intermetallic Pt₀.₀₅Re₀.₉₅ | ML-estimated elastic constant C33 | 366 gigapascals